Estimates, from a fitted model

For each compound: ML-estimated cell parameter a [nm]; ML-estimated formation energy [eV per atom]
Gd3ScWO9 (space group P63): 0.88 -3.45
CaV8Co3O16 (calcium vanadium cobalt oxide) (space group Fd-3m): 0.86 -2.40
Sr2CoN2Cu1.25Ag0.7S2 (space group I4/mmm): 0.409 -0.80
TiV2Mo intermetallic (space group Im-3m): 0.355 -0.09
GdSmV2O8 (space group I41/amd): 0.72 -3.15
Cs3Lu(PO4)2 (space group P-3m1): 0.622 -2.91
Ba0.59Ca0.41Co2P2 (barium calcium cobalt phosphide) (space group I4/mmm): 0.381 -0.84
Zr2InRu intermetallic (space group I-4m2): 0.428 -0.52
RbEu3Cl10 (space group Fm-3m): 0.97 -2.42
KCuN2 (space group P42/mmc): 0.534 0.08
RuSn3 intermetallic (space group Im-3): 0.88 -0.18
SnVAs (tin vanadium arsenide) (space group P4/nmm): 0.416 -0.28
K3SiSe3 (space group P2_13): 1.12 -1.27
Rb2KPtF6 (space group Fm-3m): 0.83 -2.46
CeAl2Pt2.4Fe0.6 (space group P6/mmm): 0.549 -0.93
Sr6Ag16O (strontium silver oxide) (space group Im-3m): 0.91 -0.33
KMn2F6 (potassium manganese fluoride) (space group P4_2nm): 0.74 -2.96
MgCu2GeTe4 (space group I-42m): 0.613 -0.35
Sm3Al5O12 (samarium aluminum oxide) (space group Ia-3d): 1.20 -3.65
Al2.5ErGa1.5 intermetallic (space group I4/mmm): 0.464 -0.43
SmFeSiO (space group P4/nmm): 0.393 -1.77
CdIr2O6 (cadmium iridium oxide) (space group P4_2/mnm): 0.512 -0.90
HfZr2Ge4 (hafnium zirconium germanide) (space group I4/mmm): 0.557 -0.78
Rb2Cs0.04TmNa0.96Cl6 (space group Fm-3m): 1.10 -2.45